Rough figures, taken from calculations and perturbed at random.

In the case of the Co(Si) alloy at 700 K, the free energy of solute segregation to grain boundaries from approximate r2SCAN is about -0.4 eV.
The approximate r2SCAN data give the E_rel (lowest found at r = 4.37 Å, q = +2, zero at the nearest pair) for N-site O next to Al-site Zr (O_{N}–Zr_{Al}) in AlN as about -0.24 eV.
Note on F on O's site next to Hf on Zr's site in monoclinic ZrO2 (P21/c): complex binding energy (positive = bound) for neutral defects with approximate HSE06 is about -0.3 eV.
The complex binding energy (positive = bound) for neutral defects for Ge on Ga's site next to Ge on Ga's site in wurtzite GaN (P63mc), according to approximate HSE06, is about -1.26 eV.
For a system consisting of Ge-site Al next to Ge-site Y (Al_{Ge}–Y_{Ge}) in alpha-quartz GeO₂ (remark: Al_Ge–Y_Ge can rearrange into a lower defect; Y_Ge can rearrange into a lower defect), the approximate PBE0 complex binding energy (positive = bound) for Al_{Ge}[-] + Y_{Ge}[0] → (Al_{Ge}-Y_{Ge})[-] is 0.46 eV.
If you need the energy of segregation per defect for a Σ5(310) grain boundary in Cu (structure 2) with O at interstitial site 2, approximate r2SCAN gives about -0.33 eV.
The entry for the Si-for-Al or Si-for-Ga substitution at the heterointerface of Al₀.₂₅Ga₀.₇₅N on (0001)-oriented GaN (areal density 2.85 × 10¹⁴ cm⁻²) records the approximate HSE06 energy for Ga-site substitution in the GaN interior with respect to the main interfacial site as about 0.0 eV.
Method: approximate HSE06; property: metastable E_CBM - E(3+/2+); structure: In-site Al next to O-site C (Al_{In}–C_{O}) in cubic In₂O₃; value: 1.08 eV.
The short answer is that the approximate r2SCAN E_rel (lowest found at r = 4.21 Å, q = +2, zero at the nearest pair) for Mg-site Ga next to Mg-site Sc (Ga_{Mg}–Sc_{Mg}) in MgO is -0.22 eV.
Within the approximate HSE06 approximation, the complex binding energy (positive = bound) for neutral defects for Hf on Zr's site next to interstitial F in monoclinic ZrO2 (P21/c) (remark: Hf_Zr–F_i can rearrange into a lower defect; the host may rearrange around F_i(0); F_i can rearrange into a lower defect) takes the value about -0.54 eV.
Result for ZrTe₃/3C-SiC(100) (remark: this method failed its lab check), approximate r²SCAN with HSE06 band edges level, p-type Schottky barrier height: 1.88 eV.
Evaluating the E_CBM - E(+/-) for In-site Cd next to In-site Cd (Cd_{In}–Cd_{In}) in InP (remark: the host may rearrange around Cd_In–Cd_In(+1)) with approximate HSE06 gives about 2.01 eV.
The short answer is that the approximate r2SCAN E(0/-) - E_VBM for Mg-site Na next to Mg-site Na (Na_{Mg}–Na_{Mg}) in MgO is 0.00 eV.
